Formula	Space group	Method	Distance to the next valence band [eV]
F6 K1 Rb1 Sn1	P-1	ML-r²SCAN	0.00
Ba2 Ga2 O7 Si1	P21	ML-r²SCAN	0.00
Ca3 P2 Pd1	Pnma	ML-r²SCAN	0.00
Ba1 H1 N1	R3m	ML-r²SCAN	0.03
Cl8 K3 Mg1 Na3	R-3m	ML-r2SCAN+rVV10	0.00
Ba2LuO3Br	P4/nmm	ML-r²SCAN	0.00
Ba6 Cl4 In3 O10 Sc1	I4/mmm	ML-r²SCAN	0.00
Fr2LiAl3F12	R-3m	ML-r²SCAN	0.00
B4 Ba1 F2 O6	P-1	ML-r²SCAN	0.02
Rb3 S6 Sc1 Y2	C2/m	ML-r2SCAN+rVV10	0.00
B2O3	P-3m1	ML-r²SCAN	0.10
F6 K2 Si1	Fm-3m	ML-r2SCAN+rVV10	0.00